At the ML-r²SCAN level, Sc6Ru7Al16 (No. 225) shows a hydrostatic bulk modulus of 140 GPa.
At the ML-r²SCAN level, CaSc2Zr (No. 12) shows a Poisson's ratio (μ) of 0.260.
According to ML-r2SCAN with spin–orbit coupling, Cs7Na3Be2Cd3H20 (No. 2) has a hole-band spin splitting of 0.00 meV.
At the ML-r²SCAN level, SrCa3U4Se12 (Imm2) shows a hole effective mass along the c axis of 8.7 m_e.
According to ML-r²SCAN, BaGe(YO3)2 (No. 148) has a highest infrared intensity among the vibrational modes of 2500 km/mol.
At the ML-r2SCAN+rVV10 level, Zn3WS4 (No. 215) shows a reflectance at 650 nm of 18.7 %.
At the ML-r²SCAN level, Ta6Zn7 (No. 15) shows a 44 component of the elastic stiffness tensor in Voigt notation of 102.1 GPa.
According to ML-r2SCAN with spin–orbit coupling, AgBTe2 (I-42d) has a hole-band spin splitting of 46.56 meV.
At the ML-r²SCAN level, LaMg2Cu2 (No. 12) shows a FM stabilisation energy against the most favourable competing order of 1 meV per magnetic atom.
At the ML-r2SCAN+U shifted to the HSE06 gap level, Rb3WBr7 (No. 160) shows a direct absorption onset at α = 10 μm⁻¹ of 2.68 eV.
At the ML-r2SCAN and r2SCAN+rVV10 level, TeS (No. 1) shows an electronic part of the polarisability (α_el) of 10.8 Å³ per formula unit.
According to ML-r²SCAN, Sc4C3N (No. 166) has a figure of merit ρλ along the optimal transport axis of 12.4 ×10⁻¹⁶ Ω m².
According to ML-r²SCAN, HfZrAu4Ni2 (No. 123) (remark: probably metallic, and in good metals electrons carry most of the heat) has a minimum phonon thermal conductivity of 0.629 W m⁻¹ K⁻¹.
According to ML-r²SCAN, PrMn2Ge2B (P4/mmm) has a reflectance at 550 nm of 47.0 %.
According to ML-r²SCAN, LaCa3Si2 (No. 194) has a luminous transmittance T_lum for a 10 nm thin film of 28.7 %.
At the ML-r²SCAN level, HfMoGaN (No. 187) shows a L* (CIELAB colour) of 76.9.
According to ML-r²SCAN, LaSrAl2Au4 (P4/mmm) has a 13 component of the elastic stiffness tensor in Voigt notation of 62 GPa.
At the ML-r2SCAN and r2SCAN+rVV10 level, Tl2PbP2S6 (P21) shows an ε_ionic of 15.3.
At the ML-r2SCAN+U level, BaPO3 (No. 140) shows a vib. free energy (600 K) of -51 meV per atom.
According to ML-r²SCAN, K3AsO4 (Pnma) has a Fröhlich α (electrons) of 3.8.
According to ML-r2SCAN+rVV10, Ca2YLiAs4 (No. 10) has an average interband ε₂ between 800 and 2500 nm of 7.6.
According to ML-r2SCAN+U shifted to the HSE06 gap, SnMn(CO3)2 (R-3) has a Δn at 589 nm of 0.199.
At the ML-HSE level, HfTiZn2N4 (P2/c) shows a magnetic moment per atom of 0.000 Bohr magnetons per atom.
According to ML-r²SCAN, Ca8Ce3Al18AgPd6 (No. 123) has an atomization energy per atom of 3.93 eV atom⁻¹.